These calculated values have been blurred a little, so none is exact

Compound  Symmetry  Case  Method  Remark  Result
orthorhombic Si2N2O  -  nearest-neighbour configuration of C on the N sublattice and C occupying one N site  approximate HSE06  -  binding energy (positive if they attract) (between neutral defects) -0.25 eV
Hf0.5Zr0.5O2 in hafnia's polar orthorhombic form, with Hf and Zr in alternate (001) planes  -  Sr atom occupying a Hf site next to the O vacancy  approximate HSE06  -  E(-1/-2) − E_VBM 4.74 eV
CaF2  Fm-3m  La at a Ca site next to O at a F site  approximate HSE06  -  complex binding energy with E_F at mid-gap 1.15 eV
AlN  P63mc  interstitial Hf diffusion, wurtzite, charge +2  approximate r2SCAN  -  migration enthalpy (within the (0 0 1) plane) 2.91 eV
bixbyite Sc2O3  -  Ca atom at an interstitial site in the +2 charge state  approximate HSE06  -  migration enthalpy (in all three dimensions) 2.15 eV
3C-SiC  -  B_C substitutional defect and interstitial H on neighbouring sites  approximate HSE06  -  binding energy at E_F = the conduction band's bottom 0.52 eV
wurtzite GaN  P63mc  P on the N sublattice immediately neighbouring In on the Ga sublattice  approximate HSE06  -  +2/+1 level, VBM-referenced 0.03 eV
hafnon (HfSiO4)  -  one Ti atom in place of a host Hf atom directly beside a vacancy left by a missing Hf atom  approximate HSE06  Ti_Hf–v_Hf(-4) may not be converged; Ti_Hf–v_Hf(-5) may not be converged  -4/-5 transition level relative to the CBM (downward) 1.36 eV
bixbyite In2O3  Ia-3  complex of a Mg atom occupying an In site and a missing In atom  approximate HSE06  -  binding energy with pair and constituents neutral 1.15 eV
α-Al2O3  -  vacancy left by a missing Al atom next to Cl occupying one O site  approximate HSE06  Cl_O–v_Al can rearrange into a lower defect; v_Al can rearrange into a lower defect  energy gain upon Cl_O(+1) + v_Al(-2) → Cl_O–v_Al(-1) 2.84 eV
diamond cubic Si  Fd-3m  1NN complex of one Cl atom in an interstitial position with substitutional Ge on the Si site  approximate HSE06  -  transition level below conduction band (+1/0) 0.45 eV
monoclinic HfO2  -  complex of C at an O site and a H interstitial  approximate HSE06  -  neutral-state association energy 4.17 eV
monoclinic ZrO2  P21/c  one La atom in place of a host Zr atom paired with substitutional Ga on the Zr site at nearest-neighbour distance  approximate HSE06  the host may rearrange around Ga_Zr–La_Zr(+1); a lower state of Ga_Zr–La_Zr(+1) may be missing; the host may rearrange around Ga_Zr–La_Zr(0)  E_C − ε(+1/0) 4.76 eV
cubic BN  -  C on N's site next to a vacancy of B  approximate HSE06  C_N–v_B can rearrange into a lower defect  stabilization energy of the pair in C_N(-1) + v_B(-1) → C_N–v_B(-2) 0.84 eV
α-quartz SiO2  -  Ga on Si's site next to Ge on Si's site  approximate HSE06  -  binding energy (positive if they attract) (Ga_Si(-1) + Ge_Si(0) → Ga_Si–Ge_Si(-1)) 0.38 eV
CdTe  -  diffusing Zr interstitials [+4], zinc-blende  approximate HSE06  -  migration barrier (in all three dimensions) 1.21 eV
C  Fd-3m  vacant carbon site beside substitutional nitrogen on the carbon sublattice  approximate HSE06  -  -1/-2 thermodynamic level (from VBM) 4.67 eV
NiSi2  Fm-3m  vacancy-mediated Mn diffusion, fluorite-type, on Ni's site, paired with a vacancy of Ni  approximate r2SCAN  The final single points moved r2SCAN's barrier by +0.35 eV, so it depends on the k-points, or on which electronic state a run finds; In r2SCAN the search met a form with two or more host atoms on other elements' sites, 1.5 eV under the path's top; The r2SCAN search in 96 sites also met a path whose top is at only about 3.0 eV  diffusion barrier (in all three dimensions) 4.1 eV
zinc-blende GaP  -  O in place of one P atom beside substitutional O on the P sublattice  approximate HSE06  the host may rearrange around O_P–O_P(0)  binding energy with the Fermi level at mid-gap 1.07 eV
rhombohedral LaAlO3  -  N on the O sublattice paired with the Si-on-Al substitution at nearest-neighbour distance  approximate HSE06  -  binding energy (positive if they attract) (Fermi level at the conduction band's bottom) 0.27 eV
ZnO  P63mc  interstitial K atoms in charge state +1, wurtzite  approximate r2SCAN  -  activation energy for migration (within the (0 0 1) plane) 0.13 eV
CuAu-type InGaAs2  -  Zn-on-Ga substitution paired with a vacancy on the As sublattice at nearest-neighbour distance, an ordered alloy  approximate HSE06  -  binding energy (positive if they attract) (Zn_Ga(-1) + v_As(+1) + 2 h⁺ → Zn_Ga–v_As(+2)) 0.68 eV
hexagonal La2O3  -  Zr replacing a La atom next to an O_i interstitial  approximate HSE06  -  ε(+1/-1) referenced to the valence band edge 1.8 eV
rutile GeO2  -  first-neighbour pair formed by a vacant Ge site and interstitial H  approximate HSE06  the host may rearrange around v_Ge–H_i(+1); the host may rearrange around v_Ge–H_i(0); v_Ge–H_i can rearrange into a lower defect  +1/0 level relative to the VBM 1.09 eV
β-Ga2O3  -  Mg substituting for Ga with N occupying one O site as its nearest neighbour  approximate HSE06  -  defect-pair binding energy for Mg_Ga(-1) + N_O(0) → Mg_Ga–N_O(-1) -0.19 eV
Y3Al5O12  Ia-3d  Cl migration by the vacancy mechanism, garnet, on O's site, paired with a vacancy of O, charge +1  approximate r2SCAN  At the highest saddle the closed shell isn't the lowest electronic state  diffusion barrier (in all three dimensions) 3.64 eV
MoS2  P63/mmc  +1 state of Li_int, bulk 2H  approximate r2SCAN  -  migration barrier (within the (0 0 1) plane) 0.28 eV
rutile SnO2  -  O monovacancy in the first coordination shell of Sb occupying one Sn site  approximate HSE06  -  +3/+1 ionization level above the VBM 1.75 eV
InP  -  Li interstitial [+1], zinc-blende  approximate r2SCAN  -  energy barrier for diffusion (excluding formation) (in all three dimensions) 0.63 eV
Y2O3  Ia-3  migration of interstitial Cl, bixbyite, charge -1  approximate r2SCAN  -  energy barrier for diffusion (excluding formation) (in all three dimensions) 1.52 eV
zircon, ZrSiO4  -  single Zr vacancy and one F atom in place of a host O atom side by side  approximate HSE06  the host may rearrange around F_O–v_Zr(+1)  transition level for +1/-1 relative to the VBM 1.23 eV